Please note that all values here are machine-learned estimates of the indicated method's results, not actual calculations or measurements. Some random noise has been added.

The ML-r²SCAN value of the interfacial segregation energy for the Au_i defect at the buried interface of amorphous ScTaO₄-covered Si(001) (remark: an idealized interface; a learned potential made the glass) is about -0.9 eV.
Question: For one Al atom in an interstitial position at the Si(001) face beneath a layer of Y₅Ge₃ (remark: an idealized interface), what is the interfacial dopant segregation energy in ML-r²SCAN? Answer: -1.8 eV.
The bulk-to-interface segregation energy for an interface between Cr₃Si and Si(110) containing an extra H atom between lattice sites (remark: an idealized interface), according to ML-r²SCAN, is -1.18 eV.
The ML-r²SCAN functional places the interface segregation energy for the Ge-on-Si substitution placed at the Er₂Pt-on-Si(001) interface (remark: an idealized interface) at -0.4 eV.
For the As-on-Si substitution at the interface of Si(110) with an overlayer of SrGe (remark: an idealized interface), the interfacial dopant segregation energy at the ML-r²SCAN level of theory is -1.1 eV.
We consider the AuCu/Si(001) heterointerface hosting a single Au interstitial (remark: an idealized interface), for which the ML-r²SCAN interfacial segregation energy is -2.2 eV.
Result for P occupying one Ge site at the Ge(110) face beneath a layer of Hf₅Si₃ (Mn5Si3 type) (remark: an idealized interface), ML-r²SCAN level, segregation energy (negative when the best interface site is more stable than a site inside the semiconductor): -2.23 eV.
The ML-r²SCAN functional places the segregation energy (negative when the best interface site is more stable than a site inside the semiconductor) for an interstitial Cl atom at the interface that Si(001) forms with BaSi (remark: an idealized interface) at -4.51 eV.
We report the ML-r²SCAN minimum segregation energy (interface minus semiconductor interior, at the most favourable site) for one Li atom in an interstitial position in the interfacial region of Y₂Au (relaxed from COD 2018284)/Si(110) (remark: an idealized interface) as -0.2 eV.
The table lists the ML-r²SCAN segregation energy (negative when the best interface site is more stable than a site inside the semiconductor) for a single vanadium interstitial at the interface of Cr (bcc) on Ge(001) (remark: an idealized interface) as about -3.80 eV.
For the segregation energy per atom (most stable interface position minus a position inside the semiconductor) for the Mo interstitial at the boundary between Si(111) and a film of AgZn (relaxed from COD 9008800) (remark: an idealized interface), the ML-r²SCAN value is -1.37 eV.
Modelling an interface between ZrMo₂ and Si(001) containing N occupying one Si site (remark: an idealized interface) with ML-r²SCAN, one finds that the interface segregation energy (referenced to the dopant inside the semiconductor, negative if the best interface site attracts it) is about -2.91 eV.
The entry for substitutional Sb on the Ge site at the interface that Ge(001) forms with amorphous Tm₀.₉Zn₀.₁O₁.₄₅ (remark: an idealized interface; a learned potential made the glass) records the ML-r²SCAN interfacial dopant segregation energy as about -1.47 eV.
The table lists the ML-r²SCAN bulk-to-interface transfer energy (dopant energy at the best interface site minus that in the semiconductor) for an extra Zn atom between lattice sites at the Si(001) face beneath a layer of amorphous SiN₀.₅₂O₁.₂₂ (remark: an idealized interface; a learned potential made the glass) as -1.1 eV.
